* amorphous Se-Si-Te (10 at.% Si and 6 at.% Te, balance Se): ML-r2SCAN+rVV10 (remark: a learned potential made the glass) mass per unit volume 4.07 g/cm³
* amorphous indium gallium zinc tin oxide (Ga/(In+Ga+Zn+Sn) = 0.21, Zn/(In+Ga+Zn+Sn) = 0.1, Sn/(In+Ga+Zn+Sn) = 0.1): ML-r2SCAN+rVV10 (remark: a learned potential made the glass) mass per unit volume 6.47 g/cm³
* amorphous Mo-Zn (22 at.% Zn, balance Mo): ML-r2SCAN meta-GGA (remark: a learned potential made the glass) mass per unit volume 9.54 g/cm³
* amorphous Hf43Ba24Si19Ta14 oxide: ML-r2SCAN+rVV10 (remark: a learned potential made the glass) mass per unit volume 6.72 g/cm³
* amorphous niobium titanium germanium hafnium oxide (Ti/(Nb+Ti+Ge+Hf) = 0.23, Ge/(Nb+Ti+Ge+Hf) = 0.16, Hf/(Nb+Ti+Ge+Hf) = 0.05): ML-r2SCAN+rVV10 (remark: a learned potential made the glass) mass per unit volume 4.38 g/cm³
* amorphous tellurium potassium oxide (Te0.84K0.16O1.76): ML-r2SCAN+rVV10 (remark: a learned potential made the glass) mass per unit volume 5.26 g/cm³
* amorphous Hf96Si4 oxide: ML-r2SCAN+rVV10 (remark: a learned potential made the glass) mass per unit volume 9.25 g/cm³
* amorphous Zr42Al26Hf17Ti15 oxide: ML-r2SCAN+rVV10 (remark: a learned potential made the glass) mass per unit volume 5.54 g/cm³
* amorphous Sn44Ge31S13Zn12 oxide: ML-r2SCAN+rVV10 (remark: a learned potential made the glass) mass per unit volume 5.15 g/cm³
* amorphous Co-W-Zn (37 at.% W and 9 at.% Zn, balance Co): ML-r2SCAN meta-GGA (remark: a learned potential made the glass) mass per unit volume 13.74 g/cm³
* amorphous As52Sn31W17 oxide: ML-r2SCAN+rVV10 (remark: a learned potential made the glass) mass per unit volume 5.10 g/cm³
* amorphous Ge20Zr5Se56Te19: ML-r2SCAN+rVV10 (remark: a learned potential made the glass) mass per unit volume 4.55 g/cm³
* amorphous hafnium silicon bismuth oxide (Hf0.76Si0.12Bi0.12O1.94): ML-r2SCAN+rVV10 (remark: a learned potential made the glass) mass per unit volume 8.55 g/cm³
* amorphous Se-W-Zn-Te (34 at.% W, 14 at.% Zn and 6 at.% Te, balance Se): ML-r2SCAN+rVV10 (remark: a learned potential made the glass) mass per unit volume 8.50 g/cm³
* amorphous W-Co-Mo (9 at.% Co and 7 at.% Mo, balance W): ML-r2SCAN meta-GGA (remark: a learned potential made the glass) mass per unit volume 16.65 g/cm³
* amorphous Te-P-Ge (13 at.% P and 7 at.% Ge, balance Te): ML-r2SCAN+rVV10 (remark: a learned potential made the glass) mass per unit volume 5.37 g/cm³
* amorphous Zr-P (32 at.% P, balance Zr): ML-r2SCAN meta-GGA (remark: a learned potential made the glass) mass per unit volume 6.05 g/cm³
* amorphous lanthanum hafnium bismuth oxide (Hf/(La+Hf+Bi) = 0.39, Bi/(La+Hf+Bi) = 0.11): ML-r2SCAN+rVV10 (remark: a learned potential made the glass) mass per unit volume 7.67 g/cm³
* amorphous Ti4SbTe2Se3: ML-r2SCAN+rVV10 (remark: a learned potential made the glass) mass per unit volume 5.12 g/cm³
* amorphous silicon calcium aluminum oxide (Si0.87Ca0.09Al0.04O1.89): ML-r2SCAN+rVV10 (remark: a learned potential made the glass) mass per unit volume 2.33 g/cm³
* amorphous Zr64Co26Hf10 oxide: ML-r2SCAN+rVV10 (remark: a learned potential made the glass) mass per unit volume 6.01 g/cm³
* amorphous tantalum lanthanum zirconium tellurium oxide (La/(Ta+La+Zr+Te) = 0.23, Zr/(Ta+La+Zr+Te) = 0.15, Te/(Ta+La+Zr+Te) = 0.09): ML-r2SCAN+rVV10 (remark: a learned potential made the glass) mass per unit volume 7.01 g/cm³
* amorphous Te-Ge-Sb (12 at.% Ge and 11 at.% Sb, balance Te): ML-r2SCAN+rVV10 (remark: a learned potential made the glass) mass per unit volume 5.65 g/cm³
* amorphous Y81Si19 oxide: ML-r2SCAN+rVV10 (remark: a learned potential made the glass) mass per unit volume 4.76 g/cm³
* amorphous Al54Se46 oxynitride with 6% N: ML-r2SCAN+rVV10 (remark: a learned potential made the glass) mass per unit volume 3.72 g/cm³
* amorphous tin aluminum zinc oxide (Al/(Sn+Al+Zn) = 0.32, Zn/(Sn+Al+Zn) = 0.08): ML-r2SCAN+rVV10 (remark: a learned potential made the glass) mass per unit volume 5.70 g/cm³
* amorphous Fe-P-Ta (11 at.% P and 3 at.% Ta, balance Fe): ML-r2SCAN meta-GGA (remark: a learned potential made the glass) mass per unit volume 7.78 g/cm³
* amorphous Ta86B14 oxide: ML-r2SCAN+rVV10 (remark: a learned potential made the glass) mass per unit volume 6.90 g/cm³
* amorphous As-Y-Ag (37 at.% Y and 18 at.% Ag, balance As): ML-r2SCAN+rVV10 (remark: a learned potential made the glass) mass per unit volume 6.08 g/cm³
* amorphous tantalum indium oxide (In/(Ta+In) = 0.3): ML-r2SCAN+rVV10 (remark: a learned potential made the glass) mass per unit volume 7.56 g/cm³
* amorphous hafnium barium oxide (Ba/(Hf+Ba) = 0.33): ML-r2SCAN+rVV10 (remark: a learned potential made the glass) mass per unit volume 7.70 g/cm³
* amorphous Co-P-Ta (28 at.% P and 11 at.% Ta, balance Co): ML-r2SCAN meta-GGA (remark: a learned potential made the glass) mass per unit volume 9.26 g/cm³